These calculated values have been blurred a little, so none is exact.

Density functional theory with approximate r²SCAN+rVV10 with HSE06 band edges puts the E_c(TiS2) - E_c(GeO2) for P-3m1 TiS2(0001) on P3121 GeO2(10-10) at -0.10 eV.
Modelling a defect pair of Mg substituting for Ti and the H interstitial in tetragonal strontium titanate (I4/mcm) (remark: sensitive to the host's soft mode; the perfect host can distort, which the reference lacks) with approximate DFT-HSE06, one finds that the metastable trap depth E_c − E_t (0/-) is 2.87 eV.
Next is a defect pair of N substituting for O and the O vacancy in magnesium oxide (Fm-3m), where approximate PBE0 puts the trap level E_t − E_v (+/0) at about 3.33 eV.
Approximate HSE06 + SOC | the ZnO/Zn0.8125Mg0.1875O heterojunction grown on In0.25Al0.75N(10−10) | E_c(Mg0.1875Zn0.8125O) - E_c(ZnO) | 0.4 eV
Note on V_{S}-mediated Cl_{S} diffusion in bulk 2H-molybdenum disulfide (1+ charge state) (remark: In r2SCAN, at the highest saddle, a mostly empty level lies below the host's valence edge, so the defect may not quite hold this charge there): maximum E_saddle among steps that move the dopant with approximate DFT-HSE06 is about 3.34 eV.
With approximate DFT-HSE06, the E_b (neutral defects, energy cost of separating the pair) for a defect pair of substitutional Ga and substitutional Sn in diamond-cubic germanium (Fd-3m) is about -0.01 eV.
Property: Φ_Bp; system: YGa deposited on ZnO(0001) (remark: this method failed its lab check); approximate r²SCAN with HSE06 band edges value: 2.65 eV.
The approximate DFT-r2SCAN value of the trap level E_t − E_v (0/-) for Hf on Al's site next to N on O's site in θ-Al2O3 (C2/m) is 5.09 eV.
If you need the metastable trap depth E_c − E_t (2+/+) for a defect pair of a Si antisite on the C site and the N interstitial in 4H-silicon carbide (remark: Si_C–N_i can rearrange into a lower defect), approximate DFT-HSE06 gives 2.65 eV.
The trap level E_t − E_v (0/2-) that approximate DFT-r2SCAN assigns to a defect pair of Ge substituting for Zr and the Zr vacancy in monoclinic zirconia (P2_1/c) (remark: the host may rearrange around Ge_Zr–v_Zr(0); the host may rearrange around Ge_Zr–v_Zr(-2)) is about 0.36 eV.
The value we adopt for the approximate DFT-r2SCAN upper bound for the barrier height of long-range 3-D migration of Hf hopping between interstitial positions in ordered zincblende In0.5Ga0.5As (2+ charge state) is about 1.17 eV.
In this work, the migration barrier for 3D percolation for Ge migration by the vacancy mechanism in ZrN (Fm-3m, rock-salt, on Zr's site, paired with a vacancy of Zr) at the approximate DFT-r2SCAN level is 3.23 eV.
We report the approximate DFT-HSE06 ΔE for solute transfer (bulk In0.5Ga0.5P → bulk In0.5Al0.5P) for an interfacial Ge impurity occupying the Al, Ga or In site in the In0.5Al0.5P-on-In0.5Ga0.5P(001) heterostructure (1.55×10¹⁴ atoms/cm²) as -0.07 eV.
According to approximate HSE06 + SOC, the change in n-type Schottky barrier height for substitutional C on Si site 2 (3 Hf and 3 Si neighbors) in layer 1 of the a-Hf0.50Si0.50/Si interface (sample 3) equals 0.24 eV.
The entry for a defect pair of In substituting for Ga and the Li interstitial in hexagonal gallium nitride records the approximate DFT-HSE06 E_b (n-type limit, E_F = E_c, energy cost of separating the pair) as about 0.09 eV.
This section concerns a defect pair of N substituting for O and the O vacancy in cubic yttrium oxide, whose trap level E_t − E_v (0/-) in approximate PBE0 is about 5.0 eV.
For P42/mnm TiO2(100) on P2/c GdTaO4(010), the interfacial work of separation expected from approximate r²SCAN+rVV10 is 1.13 J/m^2.
